{"compound": "Na4GeO4", "space_group": "P-1", "system": "Cl on O's site, in the growth that favours it most", "method": "ML-r²SCAN with HSE06 band edges", "remark": "further charges may be stable", "formation energy at the VBM for charge state -1 [eV]": 6.32}
{"compound": "Ca2 Ir1 Mn1 O6", "space_group": "P2_1/m, no. 11", "method": "ML-r²SCAN+U", "phonon free energy Fph(600 K) [meV atom⁻¹]": -52}
{"compound": "amorphous Ag21Ge9Te70", "method": "ML-r²SCAN+rVV10", "remark": "a learned potential made the glass", "mean nearest-neighbour bond distance [Å]": 2.830}
{"compound": "H4 N12 P6 Sr1", "space_group": "Cmce, no. 64", "method": "ML-r²SCAN with spin–orbit coupling", "spin-splitting strength α in the conduction band [eV Å]": 0.0000}
{"compound": "I41md TaP(103) on P4/nmm CaHBr(001)", "method": "ML-r²SCAN+rVV10", "shortest nearest-neighbour distance across the interface [Å]": 3.30}
{"compound": "Te14H15NMg4", "space_group": "P-1", "method": "ML-r²SCAN+rVV10", "density [g/cm^3]": 3.96}
{"compound": "Ba2CaSn6Ir6", "space_group": "C2/m", "method": "ML-DFT (r2SCAN)", "CIELAB lightness": 74.1}
{"compound": "BaSr2Zn31Pt5", "space_group": "Pm", "method": "ML-DFT (r2SCAN)", "reflectivity (633 nm) [%]": 68.8}